* W(110)/ZrO2(210) (polar orthorhombic hafnia type) interface: ML-r2SCAN+rVV10 (remark: this method failed a lab check) interfacial work of separation 1.71 J m-2
* Al3Sc(111) on W2C(101) (ζ-Fe2N structure): ML-r2SCAN+rVV10 (remark: this method failed a lab check) interfacial work of separation 3.47 J m-2
* Fe(110)/olivine-structured BeAl2O4(100) interface: ML-r2SCAN+rVV10 (remark: this method failed a lab check) interfacial work of separation 1.96 J m-2
* RuAl(110) on InTaO4(010) (wolframite structure): ML-r2SCAN+rVV10 (remark: this method failed a lab check) interfacial work of separation 1.70 J m-2
* CuPd(110)/Ti-terminated 211 MAX-structured Ti2SnC(0001) interface: ML-r2SCAN+rVV10 (remark: this method failed a lab check) interfacial work of separation 4.87 J m-2
* Mo(110)/rutile-structured IrO2(100) interface: ML-r2SCAN+rVV10 (remark: this method failed a lab check) interfacial work of separation 4.77 J m-2
* TiN(001) on Pd2Si(10−11) (Fe2P structure): ML-r2SCAN+rVV10 (remark: this method failed a lab check) interfacial work of separation 1.68 J m-2
* Li(110)/ZrO2(210) (polar orthorhombic hafnia type) interface: ML-r2SCAN+rVV10 (remark: this method failed a lab check) interfacial work of separation 1.46 J m-2